Approximate values: calculated results with some random noise added.

For substitutional B on Ge or Si sites at the Si₀.₇₅Ge₀.₂₅/Si(001) interface (1.69×10¹⁴ cm⁻²) (remark: the alloy is an ordered stand-in), approximate r2SCAN gives the segregation energy (from the interior of Si) as -0.04 eV.
Approximate r2SCAN puts the segregation energy (from the interior of GaAs) for boron substituted for gallium or indium at the interface between In₀.₂₅Ga₀.₇₅As and the GaAs(001) substrate (1.56×10¹⁴ cm⁻²) at -0.07 eV.
Approximate HSE06 | Sb replacing N at the interface between Al₀.₂₅Ga₀.₇₅N and the GaN(0001) substrate (2.85×10¹⁴ cm⁻²) | segregation energy (from the interior of Al0.25Ga0.75N) | about -0.42 eV
With approximate r2SCAN, the segregation energy (from the interior of In0.5Ga0.5P) for Si_Al, Si_Ga or Si_In at the In₀.₅Al₀.₅P/In₀.₅Ga₀.₅P(001) interface (1.55×10¹⁴ cm⁻²) is about -0.02 eV.
Question: For substitutional Be on Ge or Si sites at the Si₀.₅Ge₀.₅/Si(110) interface (1.19×10¹⁴ cm⁻²) (remark: the alloy is an ordered stand-in), what is the segregation energy (from the interior of Si) in approximate HSE06? Answer: about -0.66 eV.
For reference, the approximate r2SCAN segregation energy (from the interior of Al0.25Ga0.75N) for Sb replacing N at the interface between Al₀.₂₅Ga₀.₇₅N and the GaN(0001) substrate (0.71×10¹⁴ cm⁻²) is about -0.42 eV.
For a system consisting of Bi in place of As or P at the interface of In0.5Ga0.5As on InP(001) (1.43×10¹⁴ per cm²), the approximate HSE06 segregation energy (from the interior of In0.5Ga0.5As) is 0.0 eV.
As for the GaAs/Ge(110) interface containing Br interstitials (1.46×10¹⁴ cm⁻²) (remark: another sort of site lies lower), the segregation energy (from the interior of Ge) with approximate HSE06 comes out at about -0.38 eV.
Modelling oxygen substituted for arsenic or phosphorus at the interface between In₀.₅Ga₀.₅P and the GaAs(001) substrate (1.56×10¹⁴ cm⁻²) with approximate HSE06, one finds that the segregation energy (from the interior of GaAs) is about -0.4 eV.
The table lists the approximate r2SCAN segregation energy (from the interior of GaN) for boron substituted for aluminum or gallium at the interface between AlN and the GaN(0001) substrate (2.85×10¹⁴ cm⁻²) as about 0.0 eV.
Q: What is the approximate r2SCAN segregation energy (from the interior of Ge) for interstitial Cu at the Ge/Si(110) interface (1.59×10¹⁴ cm⁻²) (remark: another sort of site lies lower)? A: -0.38 eV.
We consider O replacing P at the interface between In₀.₅Al₀.₅P and the In₀.₅Ga₀.₅P(001) substrate (1.55×10¹⁴ cm⁻²), for which the approximate HSE06 segregation energy (from the interior of In0.5Al0.5P) is 0.0 eV.
